Ca3Ga2As2Te2 (space group R-3m), Te vacancy by an ML model of the study of a defect (r2SCAN, against HSE06's band edges) (remark: further charges may be stable) → defect formation enthalpy at mid-gap EF under the growth conditions most favourable to the defect 1.89 eV
Ca7GeN6 (space group Pbcn), Ca on Ge's site, in the growth that favours it most by ML-r2SCAN with HSE06 band edges (remark: further charges may be stable) → formation energy with the Fermi level at midgap 3.14 eV
ScDySe3 (space group R3m), Dy vacancy (VDy), in the growth that favours it most by ML-r2SCAN+rVV10 with HSE06 band edges (remark: further charges may be stable) → formation energy with the Fermi level at midgap 1.09 eV
MnZn2Cd2Ga4S11 (space group C2/c), interstitial Mg (Mg_i) by an ML model of the study of a defect (r2SCAN+rVV10, against HSE06's band edges) (remark: further charges may be stable) → defect formation enthalpy at mid-gap EF under the growth conditions most favourable to the defect 1.49 eV
MgS (space group Fm-3m), substitutional Se on the S site (SeS) by an ML model of the study of a defect (r2SCAN, against HSE06's band edges) (remark: further charges may be stable) → defect formation enthalpy at mid-gap EF under the growth conditions most favourable to the defect 0.22 eV
C14H14N4O2 (space group P-1), H vacancy (VH), in the growth that favours it most by ML-r2SCAN with HSE06 band edges (remark: further charges may be stable) → formation energy with the Fermi level at midgap 1.69 eV
gamma-Ca2GeO4, native Ca interstitial (Ca_i), in the growth that favours it most by ML-r2SCAN with HSE06 band edges (remark: further charges may be stable) → formation energy with the Fermi level at midgap 1.21 eV
ScAlTe4Pb3O15 (space group R3m), F on O's site, in the growth that favours it most by ML-r2SCAN with HSE06 band edges (remark: further charges may be stable) → formation energy with the Fermi level at midgap 0.36 eV
CdZnTe2 (space group I-42d), substitutional Al on the Zn site (AlZn), in the growth that favours it most by ML-r2SCAN+rVV10 with HSE06 band edges (remark: further charges may be stable) → formation energy with the Fermi level at midgap 0.02 eV
LiSrAsS3 (space group P21/c), Sr vacancy (VSr), in the growth that favours it most by ML-r2SCAN with HSE06 band edges (remark: further charges may be stable) → formation energy with the Fermi level at midgap 1.16 eV
BiLaSeS2 (space group P21/m), La vacancy (VLa), in the growth that favours it most by ML-r2SCAN+rVV10 with HSE06 band edges (remark: further charges may be stable) → formation energy with the Fermi level at midgap 1.60 eV
Cs2KTaPtSe5 (space group C2/m), native Cs interstitial (Cs_i), in the growth that favours it most by ML-r2SCAN with HSE06 band edges (remark: further charges may be stable) → formation energy with the Fermi level at midgap 1.93 eV
MgCo2O4 (space group Pnma), native Mg interstitial (Mg_i), in the growth that favours it most by ML-r2SCAN with HSE06 band edges (remark: further charges may be stable) → formation energy with the Fermi level at midgap 6.08 eV
ZnO (space group P63mc), C on O's site by an ML model of the study of a defect (r2SCAN, against HSE06's band edges) (remark: further charges may be stable) → defect formation enthalpy at mid-gap EF under the growth conditions most favourable to the defect 4.15 eV
SiSn (space group P3m1), Si vacancy (VSi), in the growth that favours it most by ML-r2SCAN with HSE06 band edges (remark: further charges may be stable) → formation energy with the Fermi level at midgap 1.62 eV
ZnSnSiO5 (space group Pnna), Sn vacancy (VSn), in the growth that favours it most by ML-r2SCAN with HSE06 band edges (remark: further charges may be stable) → formation energy with the Fermi level at midgap 6.57 eV